A fitted model's guesses for possibly hypothetical materials (not calculations):

ML-r²SCAN+rVV10 with HSE06 band edges gives a chromium-on-germanium substitution in stannite Cu₂CdGeTe₄ (remark: further charges may be stable) a charge-state transition level (0/-) referenced to the VBM of 0.49 eV.
ML-hybrid DFT (HSE06) predicts that W on Ta's site in Li3TaO4 [C2/c] (remark: further charges may be stable) has a charge-state transition level (0/-) referenced to the VBM of 4.94 eV.
ML-hybrid DFT (HSE06) gives a nitrogen-on-oxygen substitution in Sr₄CaO₅ [I4/m, no. 87] (remark: further charges may be stable) a charge-state transition level (0/-) referenced to the VBM of 2.56 eV.
ML-hybrid DFT (HSE06) gives an aluminum-on-zirconium substitution in Sr₆ZrO₈ [Fm3̄m, no. 225] (remark: further charges may be stable) a charge-state transition level (0/-) referenced to the VBM of 1.26 eV.
ML-DD-RSH-CAM predicts that a carbon-on-arsenic substitution in AgGa₃As₂Se₂ [P4̄m2, no. 115] (remark: further charges may be stable) has a charge-state transition level (0/-) referenced to the VBM of 0.04 eV.
ML-hybrid DFT (HSE06) predicts that an arsenic vacancy in SrAlB₇As₈P₂ [P2₁, no. 4] (remark: further charges may be stable) has a charge-state transition level (0/-) referenced to the VBM of 0.87 eV.
ML-r²SCAN+rVV10 with HSE06 band edges gives Li on Cd's site in Cd3BeTe4 [I-42m] (remark: further charges may be stable) a charge-state transition level (0/-) referenced to the VBM of 0.06 eV.
ML-hybrid DFT (HSE06) predicts that a lithium-on-zinc substitution in wurtzite-derived Zn₃WN₄ (remark: further charges may be stable) has a charge-state transition level (0/-) referenced to the VBM of 0.18 eV.